Predictions of a model fitted to DFT for real and hypothetical materials (not first-principles results):

Q: What does ML-r2SCAN give for Sr2Ga3Si4 (C2/m)?
A: The electrical resistivity at 300 K is 47 μΩ cm.

Q: What does ML-r²SCAN+rVV10 with HSE06 band edges give for the Sr3GeO(010) [Pnma]/Ta3N5(001) [Cmcm] heterointerface?
A: The hole barrier from Sr3GeO into Ta3N5 is 2.22 eV.

Q: What does ML-r2SCAN give for amorphous Al31Mg31Si24La14 oxide (remark: a learned potential made the glass)?
A: The estimated electronic band gap taking tail states into account is 4.17 eV.

Q: What does ML-r2SCAN give for Na2SrSi2Ge2O10 (R3m, no. 160)?
A: The electronic part of the relative permittivity (ε_el) is 2.94.

Task: estimate the ML-r2SCAN result for LaPtGeFe (Cmcm, no. 63).
Answer: estimated electronic band gap 0.00 eV

Q: What does ML-r2SCAN give for BaSeO4 (barium selenate) (Cmce, no. 64)?
A: The conduction-band effective mass is 0.59 m0.

Task: estimate the ML-r²SCAN+rVV10 result for Na3Cd4VS8 (P-4).
Answer: conduction-band effective mass 3.5 m0

Task: estimate the ML-r²SCAN, quasi-harmonic to first order result for ScSbO4 (I41md, no. 109).
Answer: mean linear thermal expansion coefficient at 300 K from r2SCAN 3.7 ppm/°C

Task: estimate the ML-r2SCAN result for Mn4Cu2Te3Se3(1 0 1) (P4/mmm, no. 123).
Answer: E_surf 0.37 J/m²

Task: estimate the ML-r²SCAN+rVV10 with HSE06 band edges result for the F interstitial in ThNBr (thorium nitride bromide) (P4/nmm, no. 129) (in the growth that favours it most) (remark: further charges may be stable).
Answer: ΔH_f (E_F = E_VBM + E_g/2) 2.07 eV

Task: estimate the ML-r²SCAN+rVV10 result for Pt3Si(10-1) [C2/m] deposited on SrO(100) [Fm-3m], coincidence cell 2 (remark: this method failed a lab check).
Answer: work of separation 1.38 J/m²

Q: What does an ML model of a learned potential give for amorphous germanium-arsenic-selenium (49 at.% Ge, 13 at.% As and 38 at.% Se)?
A: The mass density is 4.70 g/cc.

Task: estimate the ML-r²SCAN+rVV10 with HSE06 band edges result for Er on the Ba site in Ba5Se4S (Immm, no. 71) (remark: further charges may be stable; 4f levels left out).
Answer: ε(+1/0) − E_v 2.84 eV

Task: estimate the ML-r2SCAN result for AlSi3Ni2Mo10 (Fm-3m, no. 225).
Answer: enthalpy of formation -0.25 eV per atom

Task: estimate the ML-r2SCAN result for K2B12H12 (dipotassium dodecahydrododecaborate) (P21/c, no. 14).
Answer: total (electronic + ionic) dielectric constant 4.29

Q: What does ML-r2SCAN give for SbY3Cu4 (R-3m, no. 166)?
A: The modulus of rigidity (G) is 29.5 GPa.

Q: What does ML-r2SCAN give for a Rh3Mo gate electrode on a-Al2O3 (remark: a learned potential made the glass)?
A: The work of adhesion W_ad for rigid separation is 1.53 J/m².

Q: What does ML-r²SCAN on a learned potential's paths give for Ba vacancy (Va_Ba) diffusion in BaHfSi3O9 (P-6c2, no. 188) (ion charge: 2, path: the easiest)?
A: The migration barrier is 1.67 eV.

Q: What does ML-r²SCAN+rVV10 give for 1L HfS2/ZrSiSe?
A: The work of adhesion W_adh for rigid separation is 0.25 J/m².

Q: What does ML-r²SCAN+rVV10 give for amorphous As16Ge26Se58 (remark: a learned potential made the glass)?
A: The modulus of elasticity is 18.2 GPa.

Task: estimate the ML-r2SCAN result for Pd and Th on each other's sites in PdTh (Pnma) (charge: 0).
Answer: site-exchange energy for two neighboring atoms 2.88 eV

Q: What does ML-r²SCAN on a learned potential's paths give for O vacancy (Va_O) diffusion in Be2TiO4 (R-3, no. 148) (ion charge: -2, path: the easiest)?
A: The migration barrier is 1.04 eV.

Task: estimate the ML-r2SCAN result for amorphous SiO2/HfO2 with a mixed-oxide dipole layer (75% Ti, 25% Ca) (remark: a learned potential made the glass; this method failed a lab check; the HfO2 is largely crystalline).
Answer: change in threshold voltage -0.266 V

Task: estimate the ML-r²SCAN+rVV10 with HSE06 band edges result for HoHg(110) [Pm-3m]/SiB3(010) [Imma] (remark: this method failed a lab check; 4f levels left out).
Answer: barrier height Φ_Bn 0.75 eV

Q: What does ML-r²SCAN+rVV10 give for Rb2As2P2S6 (C2/m, no. 12)?
A: The effective mass (holes) is 1.58 m0.

Task: estimate the ML-r²SCAN+rVV10 with HSE06 band edges result for the Sb2Se3(100) [Pnma]/SiO2(100) [I-42d] heterointerface.
Answer: hole barrier from Sb2Se3 into SiO2 3.75 eV

Q: What does ML-r2SCAN give for Rh2Sn on AlGaSb2(001)?
A: The specific interface energy γ_i is 0.09 J/m².

Q: What does ML-HSE06 give for Ca2TaN3 (C2/m, no. 12)?
A: The estimated electronic band gap is 1.58 eV.

Task: estimate the ML-r²SCAN+rVV10 result for NiAl(110) deposited on Ta-ended TaN(10−11) (tungsten carbide type) (remark: this method failed a lab check).
Answer: work of separation 3.60 J/m²

Task: estimate the ML-r²SCAN+rVV10 result for Ca12Ga3Ge2P5Au8 (C2, no. 5) (remark: without LO-TO splitting).
Answer: highest-frequency Γ mode without LO–TO splitting 310 cm-1

Task: estimate the ML-r2SCAN result for lanthanum dissolved at low concentration in Zr (zirconium) (P63/mmc, no. 194).
Answer: solution energy E_sol (elemental solute reference) 0.73 eV

Task: estimate the ML-r²SCAN+rVV10 result for a-Hf14Zr11.5La9.4O65.1 (remark: a learned potential made the glass).
Answer: mass density 7.21 g/cc